ML-r²SCAN predicts that tetragonal CoMnSi2 (P4/mmm) has a predicted band gap Eg of 0.0 eV.
ML-r²SCAN gives tetragonal Rh2Mg9La (I41/amd) a predicted band gap Eg of 0.0 eV.
ML-r²SCAN gives Ni4Be2GeSi (P4/mmm) a predicted band gap Eg of 0.0 eV.
ML-r²SCAN+rVV10 gives monoclinic In2Sr3Na4Ge2Se8S4 (P21/c) a predicted band gap Eg of 2.2 eV.
ML-r²SCAN predicts that orthorhombic BiPd5 (Cmme) has a predicted band gap Eg of 0.0 eV.
ML-r²SCAN gives Ba2Au7In (P-4m2) a predicted band gap Eg of 0.0 eV.
ML-r²SCAN predicts that rhombohedral AuPdRh2Sc4 (R-3m) has a predicted band gap Eg of 0.0 eV.
ML-r²SCAN predicts that rhombohedral Pt3MgB (R-3m) has a predicted band gap Eg of 0.0 eV.
ML-r²SCAN+D4 predicts that trigonal Si2Se3 (P-31m) has a predicted band gap Eg of 1.9 eV.
ML-r²SCAN gives La5Ga (C2/m) a predicted band gap Eg of 0.0 eV.
ML-r²SCAN+rVV10 predicts that C7H13F2Mo2TaO6 (P-1) has a predicted band gap Eg of 2.8 eV.
ML-r²SCAN predicts that rhombohedral Sb3HfFe8 (R3m) has a predicted band gap Eg of 0.0 eV.